These calculated values have been blurred a little, so none is exact

approximate HSE06 predicts that interstitial silicon diffusion in Al2O3 (space group R-3c) (corundum, charge +4) (remark: r2SCAN's barrier changed by +0.51 eV from the smaller supercell to the larger, so it may not be converged in the cell's size) has a migration enthalpy (in all three dimensions) of 3.05 eV.
approximate r2SCAN gives S_As bound to a nearest-neighbour As vacancy with charge +2 in InGaAs2 (ordered zinc-blende) (remark: The search reached its limit of time before it had tried every likely hop, so a lower path is likelier than usual; The guest and the vacancy have formal charges of one sign, so they may repel, and be kept together only by the definition) a migration barrier (along [0 1 0]) of 2.27 eV.
approximate HSE06 gives the Ga-on-Sb substitution immediately neighbouring Ga on the Sb sublattice in zinc-blende GaSb (space group F-43m) (remark: Ga_Sb(-1) may not be converged) a defect-pair binding energy for Ga_Sb(-2) + Ga_Sb(-1) → Ga_Sb–Ga_Sb(-3) of -0.68 eV.
approximate r2SCAN gives Ag(i) in charge state 0 in diamond (unpaired electrons: 3) (remark: If the spin changes on the way, to 1 unpaired electrons, the barrier in r2SCAN could be as low as 4.51 eV; If the spin changes on the way, to 1 unpaired electrons, the barrier in HSE06 could be as low as 4.36 eV) a diffusion barrier (in all three dimensions) of 6.34 eV.